# Neural-network predictions for possibly hypothetical materials

[ML-r²SCAN+U] CaNiSi4O10 (#129): mean electron effective mass = 5 m_e
[ML-r²SCAN+U] NaHfO(PO4) (Pmmm): mean electron effective mass = 1.1 m_e
[ML-r2SCAN meta-GGA] Cd2PtSbO6 (#12): mean electron effective mass = 4 m_e
[ML-r2SCAN meta-GGA] K2Ra(CO3)2 (#166): mean electron effective mass = 0.6 m_e